| crystal | space group | case | method | ionization energy [eV] |
|---|---|---|---|---|
| HfSnO3 | R-3 | (0001) surface, from the bulk band edges | ML-hybrid DFT (HSE06) | 5.16 |
| SrSi4MoO12 | I4/mmm | (001) surface, from the bulk band edges | ML-DFT (r2SCAN) | 5.62 |
| PbS2 | Pnma | (210) surface, from the bulk band edges | ML-hybrid DFT (HSE06) | 5.29 |
| Ge3TeS2 | Cc | (010) surface, from the bulk band edges | ML-hybrid DFT (HSE06) | 4.96 |
| Sr2MgTi3O9 | P4/mmm | (100) surface, from the bulk band edges | ML-hybrid DFT (HSE06) | 6.68 |
| ScSbS3 | Pnma | (001) surface, from the bulk band edges | ML-r²SCAN+rVV10 | 6.05 |
| Y2O3 | R-3c | (0001) surface, from the bulk band edges | ML-hybrid DFT (HSE06) | 4.89 |
| Al2Si2O7 | C2/m | (010) surface, from the bulk band edges | ML-hybrid DFT (HSE06) | 8.36 |
| CaBeCdTe3 | Fm-3m | (111) surface, from the bulk band edges | ML-hybrid DFT (HSE06) | 5.39 |
| AgCr5S8 | P21/m | (001) surface, from the bulk band edges | ML-hybrid DFT (HSE06) | 5.08 |
| GdAgP4O12 | P21/c | (101) surface, from the bulk band edges | ML-r²SCAN+U | 7.71 |
| SrZn2As2 | Pnma | (103) surface, from the bulk band edges | ML-DFT (r2SCAN) | 3.75 |